## antifluorite lithium oxide, iron dopant on a lithium site
ML-r²SCAN with HSE06 band edges results
remark: further charges may be stable
(1+/0) level relative to the valence band maximum: 4.61 eV

## Sr2Ti3O8 in C2/m, Nb on Ti's site
ML-r²SCAN with HSE06 band edges results
remark: further charges may be stable
(1+/0) level relative to the valence band maximum: 3.71 eV

## CuGaSeS in I212121, Mg on Cu's site
ML-HSE06 hybrid DFT results
remark: further charges may be stable
(1+/0) level relative to the valence band maximum: 1.73 eV

## ordered In$_{0.5}$Ga$_{0.5}$N in Pmc2$_{1}$, magnesium dopant on an indium site
ML-HSE06 hybrid DFT results
remark: further charges may be stable
(1+/0) level relative to the valence band maximum: 0.01 eV

## GaAsO$_{4}$ (gallium arsenate) in Cmcm, arsenic-on-gallium antisite
ML-HSE06 hybrid DFT results
remark: further charges may be stable
(1+/0) level relative to the valence band maximum: 2.21 eV

## Al$_{4}$SiAs$_{2}$Te in I-4, interstitial lithium atom
ML-r²SCAN with HSE06 band edges results
remark: further charges may be stable
(1+/0) level relative to the valence band maximum: 1.60 eV

## CuMg$_{2}$GaSe$_{4}$ in I-42m, lithium dopant on a magnesium site
ML-HSE06 hybrid DFT results
remark: further charges may be stable
(1+/0) level relative to the valence band maximum: 0.07 eV

## ordered Cd$_{0.2}$Zn$_{0.8}$O in I-4m2, manganese dopant on a zinc site
ML-HSE06 hybrid DFT results
remark: further charges may be stable
(1+/0) level relative to the valence band maximum: 0.96 eV

## GeSe$_{2}$ (germanium diselenide) in Fdd2, antimony dopant on a germanium site
ML-DD-RSH-CAM results
remark: further charges may be stable
(1+/0) level relative to the valence band maximum: 1.69 eV

## Bi$_{2}$CdO$_{4}$ in P2/c, oxygen vacancy
ML-DD-RSH-CAM results
remark: further charges may be stable
(1+/0) level relative to the valence band maximum: 2.71 eV

## C$_{3}$H$_{9}$IN$_{6}$O in P-1, fluorine dopant on an oxygen site
ML-r²SCAN with HSE06 band edges results
remark: further charges may be stable
(1+/0) level relative to the valence band maximum: 1.91 eV

## BaSnSi₃O₉ in P6̄c2, no. 188, praseodymium-for-tin substitution
ML-HSE06 hybrid DFT results
remark: further charges may be stable; 4f levels left out
(1+/0) level relative to the valence band maximum: 0.33 eV